# Neural-network predictions for known or invented materials

| Crystal | Functional | Remark | Barrier height for electrons going from AgTa0.75Nb0.25O3 to LaAlO3 [eV] |
|---|---|---|---|
| AgNb0.25Ta0.75O3–LaAlO3 heterointerface on YInO3(001) | an ML model of a dielectric-dependent hybrid+SOC | this method failed a lab check | 1.73 |